Estimates for ideal, clean interfaces

{"formula": "cubic MgAu(110) on a tetragonal TiAl(101) substrate", "xc": "ML-predicted r2SCAN+rVV10", "work of separation [J m-2]": 2.38}
{"formula": "hexagonal Ru7B3(10-10) on an orthorhombic ScGe(010) substrate", "xc": "ML-predicted r2SCAN+rVV10", "work of separation [J m-2]": 3.76}
{"formula": "Tl(0001)/α-cristobalite-structured SiO2(111)", "xc": "ML-predicted r2SCAN+rVV10", "remark": "this method failed a lab check: a work of adhesion's change between two substrates", "work of separation [J m-2]": 0.42}
{"formula": "Cu3Au(111)/HfSiO4(101)", "xc": "ML-predicted r2SCAN+rVV10", "remark": "this method failed a lab check: a work of adhesion's change between two substrates", "work of separation [J m-2]": 1.06}
{"formula": "tetragonal NbRu(111) on a cubic UO3(100) substrate", "xc": "ML-predicted r2SCAN+rVV10", "remark": "this method failed a lab check: work of separation", "work of separation [J m-2]": 3.09}
{"formula": "cubic Au(111) on an orthorhombic Y4C5(010) substrate", "xc": "ML-predicted r2SCAN+rVV10", "work of separation [J m-2]": 2.49}
{"formula": "F-43m Li2AgSb(110) on Pn-3m Ag2O(110)", "xc": "ML-predicted r2SCAN+rVV10", "work of separation [J m-2]": 2.02}
{"formula": "orthorhombic ZrSi2(001) on an orthorhombic Sr3P4(010) substrate", "xc": "ML-predicted r2SCAN+rVV10", "remark": "this method failed a lab check: work of separation", "work of separation [J m-2]": 1.07}
{"formula": "tetragonal TiGa3(001) on a hexagonal NbN(10-12) substrate", "xc": "ML-predicted r2SCAN+rVV10", "work of separation [J m-2]": 3.41}